formula	space group	case	theory	remark	result
trigonal Si₃N₄(101̄0)/trigonal ZrS₂(0001)	-	-	ML-r2SCAN+rVV10 with HSE06 band edges	-	barrier height for holes going from Si₃N₄ to ZrS₂ 0.15 eV
amorphous Si44Ga12S33Se11	-	-	an ML model of a learned potential	-	mass density (ρ) 2.91 g/cm³
Cu5 S1 Se2 Te6 Tl12	I4̄	-	ML-r2SCAN+rVV10	-	incompressibility 37.2 GPa
InAs/In₀.₆₂₅Ga₀.₃₇₅As₀.₃₇₅P₀.₆₂₅ heterojunction on InP(001)	-	-	ML-HSE06+SOC	this method failed a lab check	barrier height for electrons going from InAs to In₀.₆₂₅Ga₀.₃₇₅As₀.₃₇₅P₀.₆₂₅ 0.40 eV
Ag2 Al3 Zn3	R32	(011̄2) face	ML-r2SCAN	-	work function Φ 4.32 eV
tetragonal In(110)/orthorhombic GeS(100) interface, fit 2	-	-	ML-r2SCAN+rVV10 with HSE06 band edges	this method failed a lab check	electron barrier height 0.73 eV
Bi2 O1 S2	C2/m	-	ML-r2SCAN+rVV10	-	isotope-pure κ_ph at T = 300 K, averaged over directions (BTE, r2SCAN) 2.40 W m-1 K-1
Rh	Fm-3m	dilute Ge solute	ML-r2SCAN	-	enthalpy of solution from the pure element -0.80 eV
B5 O12 Tm3	Pmna	N atom occupying an O lattice site (NO)	ML-HSE06	further charges may be stable; 4f levels left out	charge-state transition level (0/+1) referenced to the VBM 0.88 eV
Bi4 Ir6 O19	I23	neutral vacant O site (VO), in the oxygen-rich limit	ML-r2SCAN	-	defect formation energy 2.07 eV
Ag(001) on CaWO4(001) (scheelite structure)	-	-	ML-r2SCAN+rVV10 with HSE06 band edges	-	electron barrier height 0.98 eV
CuZn2AlS4	P-1	(133) surface	ML-r2SCAN+rVV10	-	surface energy per unit area 0.70 J/m²